Machine-learning estimates for real and hypothetical materials (not simulated directly):

1. Zn₃Cd₉Te₄S₈ in P2₁/m: ML-DFT-r2SCAN K0 50.5 GPa
2. FrRb₂Br₃ in P-3m1: ML-r2SCAN+rVV10 effective mass (holes) 4.0 m0
3. BaErAgSe₃ in Cmcm, T = 300 K: ML-r2SCAN+rVV10 κL (isotopically pure) 1.74 W/(m K)
4. SrSi₄O₉ in Ima2: ML-r2SCAN+D4 estimated bandgap 5.60 eV
5. 28.2Nb₂O₅-51.3SnO₂-20.5CaO glass (mol%): ML-r2SCAN+rVV10 (remark: a learned potential made the glass) energy of formation ΔEf -2.50 eV per atom
6. GaN(000-1)–ScIr interface: ML-DFT-r2SCAN interface energy 1.39 J m⁻²
7. InAs/Al0.3125Ga0.6875As0.375Sb0.625 on GaSb(001): ML-HSE06 with spin–orbit coupling (remark: this method failed a lab check) valence band offset (first layer relative to the second layer) -0.37 eV
8. CdCaMn₂O₆ in Pmc2₁, (110) surface plane, from the bulk band edges: ML-r2SCAN+U valence band maximum below the vacuum level 6.42 eV
9. BaGe(PO₄)₂ in C2/m, C_Ge defect, in the growth limit that most favours this defect: ML-r2SCAN with HSE06 band edges (remark: further charges may be stable) defect formation energy at mid-gap 2.05 eV
10. FeGa₇O₁₂ in P-1, Ga–Fe antisite pair, charge: 0: ML-DFT-r2SCAN ΔE for site exchange of a nearby atom pair 0.06 eV
11. P6/mmm CoSn(0001) on Fm-3m HfO2(111), fit 3: ML-r2SCAN+rVV10 (remark: this method failed a lab check) separation work 1.21 J m⁻²
12. amorphous Al97H3 oxide: ML-DFT-r2SCAN (remark: a learned potential made the glass) static dielectric constant ε0 8.4
13. Rb₄TlPCl₁₂ in I4₁/amd, (100) surface plane, from the bulk band edges: ML-DFT-HSE06 valence band maximum below the vacuum level 6.88 eV
14. Ag₂AuPO₄ in Pmn2₁, (100) surface plane: ML-DFT-r2SCAN valence band maximum below the vacuum level 6.03 eV
15. In₈C in R-3m, (0001) surface plane: ML-DFT-PBEsol surface energy 0.35 J m⁻²
16. Sr₂ZnN₂(110) deposited on SrCaSi(001): ML-r2SCAN+rVV10 (remark: this method failed a lab check) separation work 1.06 J m⁻²